# ML estimates (not first-principles results)

At the ML-r2SCAN+rVV10 level, SrTiO₃ (110) deposited on In₂O₃ (100) (remark: this method failed a lab check) shows a work of separation W_sep of 1.49 J m⁻². According to ML-DFT-r2SCAN, Ni3Ta on amorphous HfO2 with 7 O/nm² between them (remark: a learned potential made the glass; this method failed a lab check) has an effective work function of 4.64 eV. According to ML-DFT-r2SCAN, rubidium iridium oxide (RbIrO₄) (I4₁/a, #88) has a rigidity modulus of 8.9 GPa. At the ML-DFT-HSE06 level, the (211) surface of sodium lithium beryllium oxide (Na₃Li₃BeO₄) (Fd3̄m, #227) (from the bulk band edges) shows an ionisation energy of 4.56 eV. According to ML-r2SCAN+U, CrBiGeO₅ (C2/c, #15) has a bulk modulus B0 of 141 GPa. At the ML-r2SCAN+rVV10 level, Hf (0001) deposited on Cu (111), fit 3 (remark: this method failed a lab check) shows a work of separation W_sep of 3.96 J m⁻². According to ML-r2SCAN+rVV10, the (100) surface of Pb2Bi2Se5 (Pnma) has an ionisation energy of 5.27 eV. According to ML-r2SCAN+rVV10, amorphous Zr53Al32Hf15 oxide (remark: a learned potential made the glass) has an elastic modulus of 146 GPa. At the ML model of a dielectric-dependent hybrid+SOC level, the interface of KNbO₃ with PbTiO₃ grown on KTaO₃(001) (remark: this method failed a lab check) shows a valence band offset Ev(first layer) − Ev(second layer) of -0.99 eV. At the ML-r2SCAN+rVV10 level, V2Hg7 (P-3m1) shows an estimated band gap of 0.00 eV. At the ML-r2SCAN with HSE06 band edges level, NbRh on ZnSe (001) (remark: this method failed a lab check) shows an n-type SBH of 1.21 eV. According to ML-DFT-r2SCAN, Na₄Al₇Zn₇Au₂ intermetallic (P4₂/mmc, #131) has an E_f of -0.15 eV atom⁻¹. At the ML-DFT-r2SCAN level, calcium lanthanum selenide (CaLa₂Se₄) (Pnma, #62) shows a low-frequency dielectric constant of 17.8. According to ML-r2SCAN+rVV10, a-SiO₂-Al₂O₃-La₂O₃-B₂O₃ (molar ratio 75:12.5:8.1:4.4) (remark: a learned potential made the glass) has a formation energy per atom of -3.09 eV atom⁻¹. At the ML-RPBE level, the (100) surface of Ti5SnSb2 (I4/mcm) shows a DFT-RPBE adsorption energy E_ads of O of -3.09 eV. At the ML-r2SCAN+rVV10 level, Na6LiIn2Sb3Se4S8 (P21/m) shows an effective mass of electrons of 0.55 m_0. At the ML-r2SCAN+rVV10 level, Cs4Cu6Te5 (P31m) (at 300 K) shows a kL (no isotope scattering) of 0.46 W/(m K). According to ML-DFT-r2SCAN, amorphous SiO2/HfO2 with an oxide layer of 75% Eu and 25% Y (remark: a learned potential made the glass; this method failed a lab check; the HfO2 is largely crystalline) has a ΔVT of -0.404 V. According to ML-DFT-HSE06, a gallium-on-aluminum substitution (GaAl) in lanthanum aluminum oxide (LaAlO₃) (R3̄c, #167) (remark: further charges may be stable) has a (0/+) level relative to the valence band maximum of 0.26 eV. According to ML-r2SCAN+rVV10, BeF₂ (101̄1) deposited on SrHfO₃ (010) (remark: this method failed a lab check) has a work of separation W_sep of 1.52 J m⁻². According to ML-HSE06+SOC, the interface of Zn₀.₁₂₅Mg₀.₈₇₅Se₀.₈₇₅Te₀.₁₂₅ with InP grown on InP(001) (remark: this method failed a lab check) has a valence band offset Ev(first layer) − Ev(second layer) of -0.81 eV. At the ML-r2SCAN with HSE06's shift level, amorphous Y₂O₃/WO₃-doped SiO₂ (6.4 mol% Y₂O₃ and 5.3 mol% WO₃) (remark: a learned potential made the glass; this method failed a lab check) shows an estimated Tauc gap energy ET of 5.47 eV. According to ML-r2SCAN and r2SCAN+rVV10, Na2SrThTe4 (P2/m) has an optical dielectric constant of 6.15. At the ML-HSE06+SOC level, In0.5Al0.5As0.625P0.375/Zn0.5Cd0.5Se on InP(001) (remark: this method failed a lab check) shows a valence band offset Ev(first layer) − Ev(second layer) of 0.50 eV.